formula & theory & remark & result \\
\hline
AlP/Al0.25Ga0.75As0.5625Sb0.4375 on In0.25Ga0.75As(001) & ML-HSE06 with spin–orbit coupling & this method failed a lab check & conduction band step from AlP to Al0.25Ga0.75As0.5625Sb0.4375 0.6 eV \\
AlSb/Al0.4375Ga0.5625As0.3125Sb0.6875, pseudomorphic on InP(001) & ML-HSE06 with spin–orbit coupling & this method failed a lab check & conduction band step from AlSb to Al0.4375Ga0.5625As0.3125Sb0.6875 0.2 eV \\
ZnxMg1−xSe (x = 0.75)/Si1−xGex (x = 0.6875), pseudomorphic on Si(001) & ML-HSE06 with spin–orbit coupling & this method failed a lab check & conduction band step from Zn0.75Mg0.25Se to Si0.3125Ge0.6875 0.0 eV \\
In0.125Ga0.875As0.25Sb0.75/In0.75Ga0.25As0.5P0.5, pseudomorphic on InP(001) & ML-HSE06 with spin–orbit coupling & this method failed a lab check & conduction band step from In0.125Ga0.875As0.25Sb0.75 to In0.75Ga0.25As0.5P0.5 -0.4 eV \\
InAs0.375P0.625/In0.5Al0.5As on GaAs(110) & ML-HSE06 with spin–orbit coupling & this method failed a lab check & conduction band step from InAs0.375P0.625 to In0.5Al0.5As 0.4 eV \\
MgS1−xSex (x = 0.125)/AlP, pseudomorphic on GaAs(110) & ML-HSE06 with spin–orbit coupling & this method failed a lab check & conduction band step from MgS0.875Se0.125 to AlP -0.5 eV \\
In0.3125Ga0.6875As0.3125Sb0.6875/CdS1−xSex (x = 0.75), pseudomorphic on GaSb(001) & ML-HSE06 with spin–orbit coupling & this method failed a lab check & conduction band step from In0.3125Ga0.6875As0.3125Sb0.6875 to CdS0.25Se0.75 -0.2 eV \\
GaAs/In0.8125Al0.1875As0.9375P0.0625 on GaAs(001) & ML-HSE06 with spin–orbit coupling & this method failed a lab check & conduction band step from GaAs to In0.8125Al0.1875As0.9375P0.0625 -0.3 eV \\
GaAs1−xSbx (x = 0.5625)/CdSe, pseudomorphic on InP(001) & ML-HSE06 with spin–orbit coupling & this method failed a lab check & conduction band step from GaAs0.4375Sb0.5625 to CdSe -0.6 eV \\
InxGa1−xAs (x = 0.625)/Zn0.4375Cd0.5625S0.6875Te0.3125, pseudomorphic on InP(001) & ML-HSE06 with spin–orbit coupling & this method failed a lab check & conduction band step from In0.625Ga0.375As to Zn0.4375Cd0.5625S0.6875Te0.3125 0.4 eV \\
ZnTe/In0.5Al0.5As0.6875Sb0.3125 on InAs0.125P0.875(001) & ML-HSE06 with spin–orbit coupling & this method failed a lab check & conduction band step from ZnTe to In0.5Al0.5As0.6875Sb0.3125 -0.8 eV \\
InxGa1−xAs (x = 0.6875)/HgxMg1−xS (x = 0.3125), pseudomorphic on GaAs(001) & ML-HSE06 with spin–orbit coupling & this method failed a lab check & conduction band step from In0.6875Ga0.3125As to Hg0.3125Mg0.6875S 0.3 eV \\